compound  symmetry  case  method  remark  result
AgZnAs  F$\bar{4}$3m, cubic  -  ML-r2SCAN+rVV10  -  plasma energy ħω_p 3.20 eV
SrPbFeNbO$_6$  Aem2, orthorhombic  -  ML-r2SCAN+U  -  incompressibility 141 GPa
LiMn4S8  F-43m  (100) surface  ML-DFT-r2SCAN  -  E$_{surf}$ 0.31 J/m²
Sr$_5$Fe$_4$B$_8$RuO$_{26}$  Cmmm, orthorhombic  -  ML-TASK  -  estimated energy band gap 0.41 eV
Rb$_2$NiAlF$_7$  Imma, orthorhombic  -  ML-r2SCAN+U and HSE06  -  high-frequency dielectric constant 2.06
a-SiO$_2$/a-HfO$_2$ (oxide layer: 75% Cs + 25% Eu)  -  -  ML-DFT-r2SCAN  a learned potential made the glass; this method failed a lab check; the HfO2 is largely crystalline  threshold voltage shift -1.865 V
Zn4B6O12S  I-43m  S and Zn on each other's sites, charge: 0  ML-DFT-r2SCAN  -  formation energy of a pair of neighbouring anti-site defects 7.67 eV
AgMg(110) on ScPO4(100) (zircon structure)  -  -  ML-r2SCAN+rVV10  this method failed a lab check  interfacial work of separation 0.73 J/m²
NaLi$_5$Zn$_3$Se$_3$S$_3$ (10$\bar{1}$2)  P31m, trigonal  -  ML-DFT-r2SCAN  -  ionization energy 5.19 eV
Ti$_3$MoSr  Cmcm, orthorhombic  -  ML-DFT-r2SCAN  -  plasma energy ħω_p 2.33 eV
P63/mmc Ti(0001) on Pnma SrCaGe(100)  -  -  ML-r2SCAN+rVV10 with HSE06 band edges  this method failed a lab check  n-type SBH 0.15 eV
Cd$_7$InSbTe$_3$S$_4$  I$\bar{4}$, tetragonal  -  ML-r2SCAN+rVV10  without LO-TO splitting  highest phonon wavenumber at q = 0 (without LO–TO splitting) 275 cm^-1
AgBe2H6  R-3  neutral Ag vacancy, Ag-rich  ML-DFT-r2SCAN  -  formation enthalpy 0.69 eV
MgGeAsP  I212121  O on As's site  ML-DFT-HSE06  further charges may be stable  trap level E$_t$ − E$_v$ (0/+) 0.52 eV
Na$_2$CuSbS$_3$ (100)  P2$_1$/c, monoclinic  from the bulk band edges  ML-DFT-HSE06  -  ionization energy 4.69 eV
NaRaH$_3$  Pm$\bar{3}$m, cubic  -  ML-DFT-r2SCAN  -  m$_h$* 0.70 m_e
Ca$_4$InN$_3$S (110)  Cmmm, orthorhombic  -  an ML model of the study of adsorption in HSE06+D4 (starting from r2SCAN+rVV10's structures)  -  energy change on oxygen adsorption using the HSE06 hybrid functional with Grimme's D4 dispersion 0.32 eV
Ir(001) coating on Si-terminated W$_5$Si$_3$(110)  -  -  ML-r2SCAN+rVV10  this method failed a lab check  interfacial work of separation 5.02 J/m²
P-3m1 BaMg2Bi2(0001) on P21/c TaON(100)  -  -  ML-r2SCAN+rVV10 with HSE06 band edges  -  valence band lineup (BaMg$_2$Bi$_2$ measured from TaON) 3.11 eV
C$_8$H$_{11}$ClOPtS  P$\bar{1}$, triclinic  -  ML-DFT-r2SCAN  -  high-frequency dielectric constant ε$_∞$ (r2SCAN) 3.16
VTi$_2$Te (001)  Cmcm, orthorhombic  -  ML-r2SCAN+rVV10  -  workfunction 3.89 eV
NiPdTe$_6$  R$\bar{3}$, rhombohedral  -  ML-r2SCAN+rVV10  -  plasma energy ħω_p 4.49 eV
Cs$_2$BaPb$_2$UO$_9$  P$\bar{3}$m1, trigonal  -  ML-DFT-HSE06  -  estimated energy band gap 2.22 eV
FrNa$_4$Cd$_3$Cl$_{12}$  Im$\bar{3}$, cubic  -  ML-DFT-HSE06  -  estimated energy band gap 0.00 eV